These calculated values have been blurred a little, so none is exact

According to approximate HSE06, the La_Hf-Ta_Hf complex in polar orthorhombic HfO2 has an association energy for La_Hf(-1) + Ta_Hf(0) → La_Hf–Ta_Hf(-1) of 0.1 eV.
At the approximate HSE06 level, Mg in place of one Hf atom paired with Ta replacing a Hf atom in HfZrO4 in Pc (an ordered alloy) (remark: the host may rearrange around Mg_Hf–Ta_Hf(+1); the host may rearrange around Mg_Hf(0)) shows a pair binding energy (Mg_Hf(0) + Ta_Hf(+1) → Mg_Hf–Ta_Hf(+1)) of 0.19 eV.